FeCo(110)/Gd2BiO2(001) stack, fit 3
functional: ML-r2SCAN+rVV10
shortest distance across: 2.71 Å

LiGaO2 (lithium metagallate) [C2/m, #12], T = 300 K
functional: ML-DFT (r2SCAN)
lattice thermal conductivity: 10.5 W/(m K)

CoOH [P2_1, #4]
functional: ML-r2SCAN+U
gap slope with pressure: -7 meV/GPa

YSbSe3 [P21/m]
functional: ML-r2SCAN+rVV10 and r2SCAN
hole Frohlich coupling: 1.25

Hf3Sr2O8 [C2/m, #12]
functional: ML-DFT (r2SCAN)
predicted least direct gap slope with log volume: -1.24 eV

NbZnY [P4/nmm]
functional: ML-DFT (r2SCAN)
elastic constant (C44): 39.9 GPa

GaCrB2 [Amm2, #38]
functional: ML-DFT (r2SCAN)
Debye temperature: 716 K

In2Pu2O7 [Cc, #9]
functional: ML-r2SCAN shifted to the HSE06 gap
refractive index at 589 nm: 2.25

RhTi10Ge4SbO32 [P1]
functional: ML-hybrid DFT (HSE06)
predicted band gap with spin-orbit coupling: 2.80 eV

Zn8V3 [Immm, #71]
functional: ML-DFT (r2SCAN)
reflectance (650 nm): 52.6 %

Al3Sc2Y [P4/mmm, #123]
functional: ML-DFT (r2SCAN)
rms Fermi velocity: 4.68 ×10⁵ m/s

VScCsF6 [Imma, #74], T = 300 K
functional: ML-r2SCAN+U
lattice thermal conductivity (c): 1.16 W/(m K)

Cs2B6O9F2 [Cc, #9]
functional: ML-DFT (r2SCAN)
largest clamped film e31f: 0.176 C/m²

SbSn2Bi2 [C2/m, #12]
functional: ML-r2SCAN+rVV10
highest plasma frequency: 7.68 eV

VMgB3 [Cmcm, #63]
functional: ML-DFT (r2SCAN)
volume: 9.05 Å³/atom

In5Sc3Se12 [C2/m, #12]
functional: ML-DFT (r2SCAN)
vibrational free energy (100 K): 19.3 meV/atom